Output of a DFT surrogate for real and hypothetical materials

- a-Zn22.7Hf10.1Al7.2Sn2.1O57.9: ML-r2SCAN+rVV10 (remark: a learned potential made the glass) density 6.43 g/cm³
- amorphous In47Al29Ga24 oxide: ML-r2SCAN+rVV10 (remark: a learned potential made the glass) density 5.52 g/cm³
- a-Al19.5Hf17.4Si4.6O29.3N29.3: ML-r2SCAN+rVV10 (remark: a learned potential made the glass) density 6.47 g/cm³
- a-Zr29.7B8.2Na5.2O22.8N34.2: ML-r2SCAN+rVV10 (remark: a learned potential made the glass) density 4.86 g/cm³
- a-Ta16Hf8Ti6.7O69.3: ML-r2SCAN+rVV10 (remark: a learned potential made the glass) density 7.39 g/cm³
- iron-nickel-boron metallic glass (60 at.% Fe, 19 at.% Ni and 21 at.% B): ML-r2SCAN meta-GGA (remark: a learned potential made the glass) density 7.57 g/cm³
- amorphous Y70B30 oxide: ML-r2SCAN+rVV10 (remark: a learned potential made the glass) density 4.58 g/cm³
- a-Y37.7Zr5.1Mg3.2O22.1N31.9: ML-r2SCAN+rVV10 (remark: a learned potential made the glass) density 4.97 g/cm³